- interface of SrHf0.5Ti0.5O3 with sodium antimonate (substrate: KTaO3(001)): an ML model of a dielectric-dependent hybrid+SOC (remark: this method failed a lab check) VBM of SrHf0.5Ti0.5O3 relative to NaSbO3 0.44 eV
- AgTaO3/Ba0.5Sr0.5Zr0.25Ti0.75O3 on SrSnO3(001): an ML model of a dielectric-dependent hybrid+SOC (remark: this method failed a lab check) VBM of AgTaO3 relative to Ba0.5Sr0.5Zr0.25Ti0.75O3 0.43 eV
- interface of KTa0.25Nb0.75O3 with calcium stannate (substrate: LaScO3(001)): an ML model of a dielectric-dependent hybrid+SOC (remark: this method failed a lab check) VBM of KTa0.25Nb0.75O3 relative to CaSnO3 0.82 eV
- interface of BaZr0.5Sn0.5O3 with LaSc0.5Lu0.5O3 (substrate: SrTiO3(001)): an ML model of a dielectric-dependent hybrid+SOC (remark: this method failed a lab check) VBM of BaZr0.5Sn0.5O3 relative to LaSc0.5Lu0.5O3 -0.94 eV
- interface of β-Al1.5Ga0.5O3 with β-Al0.75In0.25GaO3 (substrate: β-Al0.75Ga1.25O3(001)): an ML model of a dielectric-dependent hybrid+SOC (remark: this method failed a lab check) VBM of β-Al1.5Ga0.5O3 relative to β-Al0.75In0.25GaO3 -0.30 eV
- interface of SrZr0.5Hf0.5O3 with PbSn0.5Ti0.5O3 (substrate: BiAl0.75Sc0.25O3(001)): an ML model of a dielectric-dependent hybrid+SOC (remark: this method failed a lab check) VBM of SrZr0.5Hf0.5O3 relative to PbSn0.5Ti0.5O3 -1.29 eV
- CaTiO3/CaZr0.5Ti0.5O3 on NdGaO3(001): an ML model of a dielectric-dependent hybrid+SOC (remark: this method failed a lab check) VBM of CaTiO3 relative to CaZr0.5Ti0.5O3 0.32 eV
- PbSn0.25Ti0.75O3/SrZrO3 on SrZr0.5Hf0.5O3(001): an ML model of a dielectric-dependent hybrid+SOC (remark: this method failed a lab check) VBM of PbSn0.25Ti0.75O3 relative to SrZrO3 1.32 eV
- interface of β-In0.25Ga1.75O3 with β-Al1.5Ga0.5O3 (substrate: β-Al0.5Ga1.5O3(001)): an ML model of a dielectric-dependent hybrid+SOC (remark: this method failed a lab check) VBM of β-In0.25Ga1.75O3 relative to β-Al1.5Ga0.5O3 0.34 eV
- interface of Sr0.5Pb0.5Zr0.75Hf0.25O3 with lanthanum yttrium oxide (substrate: BaSn0.5Ti0.5O3(001)): an ML model of a dielectric-dependent hybrid+SOC (remark: this method failed a lab check) VBM of Sr0.5Pb0.5Zr0.75Hf0.25O3 relative to LaYO3 0.72 eV
- interface of β-Al1.5In0.5O3 with β-AlIn0.5Ga0.5O3 (substrate: β-Al0.75In0.5Ga0.75O3(001)): an ML model of a dielectric-dependent hybrid+SOC (remark: this method failed a lab check) VBM of β-Al1.5In0.5O3 relative to β-AlIn0.5Ga0.5O3 -0.25 eV
- interface of β-Al0.25In0.25Ga1.5O3 with β-Al1.5Ga0.5Te3 (substrate: β-AlGaO3(010)): an ML model of a dielectric-dependent hybrid+SOC (remark: this method failed a lab check) VBM of β-Al0.25In0.25Ga1.5O3 relative to β-Al1.5Ga0.5Te3 -0.64 eV